Surrogate-model predictions

Pm-3m LuMg(110) on Fm-3m Cu(111) by ML-predicted r2SCAN+rVV10 => work per unit area to separate the interface into two free surfaces 3.04 J m-2
R32 Ni3Se2(01-12) on P21/c As2Se3(010) by ML-predicted r2SCAN+rVV10 (remark: this method failed a lab check: work of separation) => work per unit area to separate the interface into two free surfaces 0.45 J m-2
YbPd(111) grown on KNO3(11-20) by ML-predicted r2SCAN+rVV10 (remark: this method failed a lab check: work of separation) => work per unit area to separate the interface into two free surfaces 1.16 J m-2
ZrTe2(0001) grown on YB6(111) by ML-predicted r2SCAN+rVV10 => work per unit area to separate the interface into two free surfaces 0.47 J m-2
Ti5Si3(10-10) grown on SrMg(110) by ML-predicted r2SCAN+rVV10 => work per unit area to separate the interface into two free surfaces 2.06 J m-2
P4/mbm YB4(100) on I4/mmm Mn2Au(110) by ML-predicted r2SCAN+rVV10 => work per unit area to separate the interface into two free surfaces 2.14 J m-2
Mo(111) grown on AlAs(110) by ML-predicted r2SCAN+rVV10 (remark: this method failed a lab check: work of separation) => work per unit area to separate the interface into two free surfaces 2.88 J m-2
K3P(10-10) grown on RbAgO(101) by ML-predicted r2SCAN+rVV10 => work per unit area to separate the interface into two free surfaces 0.57 J m-2
Bi(0001) bonded to SiO2(111) (α-cristobalite structure) by ML-predicted r2SCAN+rVV10 (remark: this method failed a lab check: a work of adhesion's change between two substrates) => reversible work per unit area to separate the interface into two free surfaces 0.3 J m-2
YPt3(100) grown on ZrSi2(010) by ML-predicted r2SCAN+rVV10 => work per unit area to separate the interface into two free surfaces 4.77 J m-2
LaZn(110) grown on MgMoN2(0001) by ML-predicted r2SCAN+rVV10 (remark: this method failed a lab check: work of separation) => work per unit area to separate the interface into two free surfaces 2.45 J m-2
Pm-3m ScPt(111) on Fm-3m Na2S(111) by ML-predicted r2SCAN+rVV10 (remark: this method failed a lab check: work of separation) => work per unit area to separate the interface into two free surfaces 1.38 J m-2
Al(111) grown on LaPd3(111) by ML-predicted r2SCAN+rVV10 => work per unit area to separate the interface into two free surfaces 2.55 J m-2
ZrB2(11-20) grown on IrGe(011) by ML-predicted r2SCAN+rVV10 => work per unit area to separate the interface into two free surfaces 4.3 J m-2
Bi4Se3(0001) grown on Cu(100) by ML-predicted r2SCAN+rVV10 => work per unit area to separate the interface into two free surfaces 1.17 J m-2
CuGaO2(01-12) grown on Ba3TiS5(001) by ML-predicted r2SCAN+rVV10 => work per unit area to separate the interface into two free surfaces 0.97 J m-2
I4/mmm Ba2ZnN2(110) on Imma Zn2SnO4(001) [spinel (100)] by ML-predicted r2SCAN+rVV10 => work per unit area to separate the interface into two free surfaces 2.2 J m-2
LaNi2(110) grown on YSe(100) by ML-predicted r2SCAN+rVV10 => work per unit area to separate the interface into two free surfaces 1.55 J m-2
I4/mmm La2O2Te(101) on F-43m BeSe(110) by ML-predicted r2SCAN+rVV10 => work per unit area to separate the interface into two free surfaces 0.42 J m-2
TiSi2(001) [Fddd] grown on cubic CsPbBr3(100) by ML-predicted r2SCAN+rVV10 (remark: this method failed a lab check: work of separation) => work per unit area to separate the interface into two free surfaces 1 J m-2
P-62m Pt2Ge(10-10) on I4/mmm Bi2O2Te(112) by ML-predicted r2SCAN+rVV10 (remark: this method failed a lab check: work of separation) => work per unit area to separate the interface into two free surfaces 1.52 J m-2
Fm-3m LaH2(110) on I4/mmm Y2BiO2(101) by ML-predicted r2SCAN+rVV10 => work per unit area to separate the interface into two free surfaces 1.42 J m-2
I41/amd ThCl4(100) on P-43m Cu3NbS4(110) by ML-predicted r2SCAN+rVV10 => work per unit area to separate the interface into two free surfaces 0.46 J m-2
PtAl(110) grown on TiAl(110) by ML-predicted r2SCAN+rVV10 => work per unit area to separate the interface into two free surfaces 3.36 J m-2